Estimates, from a fitted model

# ML-estimated bandgap [electron volts]; ML-estimated thermal conductivity [W/(m K)]; ML-estimated incompressibility [GPa]; ML-estimated formation enthalpy [eV per atom]
CsCa0.99Tm0.01Cl3 (Pm-3m) 8.2 1.28 25.7 -2.66
CrB2Pb5.1Sr0.9O12 2.3 0.98 46.2 -1.88
TaAg0.9Na0.1Se2O7 3.6 1.49 44.2 -1.52
Nb2K3PS11 2.1 1.06 18.7 -0.99
InGeNO2 2.8 10.7 128 -1.28
Ti4Yb2SO14 3.4 2.93 139 -3.14
Ce5C2Cl8.9O0.1 2.3 1.27 48.4 -2.28
SnIn2BaSe6 1.8 0.52 30.9 -0.95
Sn2InBr4I 2.6 0.434 18.3 -0.76
Mn3Ta7CeO22 2.6 2.18 173 -3.01
CuSbPbS0.67Se2.33 (Pmn21) 1.0 0.54 34.1 -0.35
Bi2AgSbSe2O3 1.0 0.72 65 -0.84
Rb2P0.04As0.96AgS4 2.2 0.58 20.1 -0.73
Ce0.63Sm0.37O1.9 3.2 6.6 182 -3.80
Mg0.79Ge0.21S 3.1 2.23 68 -1.38
In0.45Ga0.55As (F-43m) 0.78 10.1 66 -0.34
P2Te0.01O2.99 5.5 3.71 11.8 -1.79
Co3.96Zn0.04Nb2O9 2.4 2.43 161 -2.05
Cu3TiNaS4 2.1 1.76 52 -0.90
Mg1.53Be1.47P2 1.8 6.8 72 -0.65
La0.15Sc0.85N 1.3 6.5 195 -2.00
InS2 2.0 2.35 52 -0.58
Zr2.86N2.4O1.6 2.9 8.5 206 -2.58
Sn2NaZn3O6 2.8 2.11 58 -1.67
CuCsF3 3.4 1.28 30.2 -2.37
KI0.37F0.63 (Fm-3m) 6.7 1.75 23.0 -2.46
Sr0.8Ba0.2CoSO 1.4 1.88 67 -1.84
erbium(III) hydride (ErH3) 2.6 6.7 90 -0.62
MoTaCsO6 3.3 1.57 70 -2.51
Sr2CrRuO6 0.67 3.44 158 -2.43
Nb9K3O32Te4 3.4 1.57 73 -2.38
Br6Rb2Zr 3.4 0.58 13.1 -1.91